crystal, space group, theory, birefringence value (Δn) at λ = 589 nm
SnP2Se6, R3, ML-r2SCAN+rVV10 shifted to the HSE06 gap, 0.62
C11H15CuN3O5, P-1, ML-r2SCAN+rVV10 shifted to the HSE06 gap, 0.29
MnCs3Cl7, "P4/mbm, tetragonal", ML-r2SCAN+U+rVV10 shifted to the HSE06 gap, 0.083
AgNi2IO6, R3, ML-r2SCAN+U shifted to the HSE06 gap, 0.029
Al5PbLiO9, "Fdd2, orthorhombic", ML-r2SCAN shifted to the HSE06 gap + spin-orbit coupling, 0.0201
InPoCl, "P63mc, hexagonal", ML-r2SCAN+rVV10 shifted to the HSE06 gap, 0.51
Rh2Nb7Li2NaO24, "R3, rhombohedral", ML-r2SCAN shifted to the HSE06 gap, 0.42
Cs2NaScF6, Fm-3m, ML-r2SCAN+rVV10 shifted to the HSE06 gap, 0.0026
RaGeTe2, P21/c, ML-r2SCAN+rVV10 shifted to the HSE06 gap, 0.59
Zn2Si(P2O7)2, C2/c, ML-r2SCAN shifted to the HSE06 gap, 0.0225
Y2UO6, "C2/c, monoclinic", ML-r2SCAN shifted to the HSE06 gap + spin-orbit coupling, 0.082
MgSiO3, "P21/c, monoclinic", ML-r2SCAN shifted to the HSE06 gap, 0.0146